Formula & Space group & System & Functional & Remark & Result \\
\hline
CuAl (001) [C2/m]/Hf₂Si (001) [I4/mcm] stack & - & - & ML-r2SCAN+rVV10 & this method failed a lab check & work of separation 3.88 J/m² \\
HfTi3PdLi3Ge4 & R3m & - & ML-DFT-r2SCAN & - & resistivity at 300 K 104 μΩ cm \\
crystalline TaTc on top of a-ZrO₂, with 7 interfacial O atoms per nm² & - & - & ML-DFT-r2SCAN & a learned potential made the glass; this method failed a lab check & effective work function 4.10 eV \\
SiO₂ (001) [I4̄2d]/Pr (0001) [P6₃/mmc] stack & - & - & ML-r2SCAN+rVV10 & this method failed a lab check & work of separation 2.79 J/m² \\
Nb2MoGe & P42/nbc & (100) surface & ML-DFT-r2SCAN & - & surface energy 2.42 J/m² \\
CdP₁₀ & Cmc2₁ & C interstitial, in the growth environment that most promotes this defect & ML-r2SCAN with HSE06 band edges & further charges may be stable & formation energy with Fermi level in mid gap 2.67 eV \\
Zn₂NiO₃ & Immm & - & ML-DFT-r2SCAN & - & mean lattice thermal conductivity with one isotope of each element at 300 K by the Boltzmann equation in r2SCAN 14.2 W/(m K) \\
Cu₇YSr₃O₉ & P4/mmm & - & ML-r2SCAN and HSE06 & - & electronic permittivity 4.97 \\